Neural-network predictions for known or invented materials (not calculations):

Ag2MnSe3S (space group #156) by ML-r2SCAN+rVV10 → largest principal plasma frequency 2.7 eV
Ta2IrAl3 (space group #6) by ML-r2SCAN meta-GGA → spin polarisation P(E_F) 2 %